Neural-network predictions for real and hypothetical materials (not calculations):

We ran ML-DFT-HSE06 on Ba2Sc8Pd6CuSb8S2 (P-4m2) and found that its predicted bandgap energy is 0.00 eV.